compound  symmetry  functional  spin-splitting energy ΔE (CB) [meV]
CaCs6S4  #186  ML-r²SCAN with spin–orbit coupling  0.0
C2H4F2O6Sr2S2  C2/c  ML-r²SCAN with spin–orbit coupling  0.0